Estimates, from a fitted model

Thanks — so Mg2Si0.7821Sn0.2Ge0.0079Sb0.01 has an ML-estimated shear modulus G of 42.0 GPa, right?
Assume the ML-estimated band-gap energy of FeTeBr is 1.7 eV.
So the ML-estimated point of fusion of Co4Cl2O9 is 769 kelvins.
We take the ML-estimated energy of formation of Nd1.9Y0.1O3 to be -3.7 eV/atom.